RbHgAlF6 (P312)
functional: ML-DFT-r2SCAN
valence-band hole effective mass within the ab plane: 11.6 mₑ

Zr4MoO10 (R-3m)
functional: ML-r2SCAN+U
valence-band hole effective mass within the ab plane: 2.68 mₑ

ordered Mg0.5Cd0.5S (I-4)
functional: ML-DFT-r2SCAN
valence-band hole effective mass within the ab plane: 1.47 mₑ

SrNb2V2O11 (R-3m)
functional: ML-DFT-r2SCAN
valence-band hole effective mass within the ab plane: 1.47 mₑ

ErOI (P4/nmm)
functional: ML-r2SCAN+rVV10
valence-band hole effective mass within the ab plane: 0.64 mₑ

Cs5(PO4)Te (P4/nmm)
functional: ML-DFT-r2SCAN
valence-band hole effective mass within the ab plane: 3.3 mₑ

Rb3Ru2Br9 (P6_3/mmc)
functional: ML-r2SCAN+rVV10
valence-band hole effective mass within the ab plane: 4.1 mₑ

AlRhTaO6 (P42nm)
functional: ML-r2SCAN+U
valence-band hole effective mass within the ab plane: 2.50 mₑ

Na2Cu(CO3)2 (I-42d)
functional: ML-DFT-r2SCAN
valence-band hole effective mass within the ab plane: 5.4 mₑ

BaNaPS4 (I-4)
functional: ML-r2SCAN+rVV10
valence-band hole effective mass within the ab plane: 2.21 mₑ

RbNaBeTe2 (I-4m2)
functional: ML-r2SCAN+rVV10
valence-band hole effective mass within the ab plane: 0.75 mₑ

TlBi2O4Cl (P4/mmm)
functional: ML-DFT-r2SCAN
valence-band hole effective mass within the ab plane: 1.21 mₑ

Cs2MgAt4 (I4/mmm)
functional: ML-r2SCAN+rVV10
valence-band hole effective mass within the ab plane: 1.30 mₑ

RbNaZn2GeS (P3m1)
functional: ML-r2SCAN+rVV10
valence-band hole effective mass within the ab plane: 0.219 mₑ

CsBaPuO4 (I4mm)
functional: ML-DFT-r2SCAN
valence-band hole effective mass within the ab plane: 3.6 mₑ

Ba2Li2GeTeSe4 (I-42m)
functional: ML-r2SCAN+rVV10
valence-band hole effective mass within the ab plane: 0.68 mₑ